Mo2H8C3N4O6 (Pmm2) | ML-r2SCAN | electronic permittivity by r2SCAN: 3.13
monolayer ZrS2 on ZrTe2 | ML-r²SCAN+rVV10 with HSE06 band edges (remark: this method failed a lab check) | electron barrier: 0.27 eV
Tb₂MgTiO₆(10-1) surface (P2₁/c, #14), from the bulk band edges | ML-r2SCAN (remark: 4f levels left out) | ionization potential: 6.65 eV
C₂₂H₁₈Sr₄O₄ (P-1, #2) | ML-HSE06 | predicted band gap: 3.72 eV
Si₁₋ₓGeₓ (x = 0.375)/Si₁₋ₓGeₓ (x = 0.28125) heterojunction, strained to Si (001) | ML-HSE06 with spin–orbit coupling (remark: this method failed a lab check) | electron barrier from the first layer into the second: -0.04 eV
PbY₂ZrO₆ (R3, #146) | ML-r2SCAN | predicted band gap: 3.78 eV
AlAs0.1875P0.8125/GaAs on AlP(001) | ML-HSE06 with spin–orbit coupling (remark: this method failed a lab check) | hole barrier from the first layer into the second: -1.16 eV
Ra2SiSb4 (I-42d) | ML-r²SCAN+rVV10 (remark: without LO-TO splitting) | highest zone-center phonon frequency: 309 cm⁻¹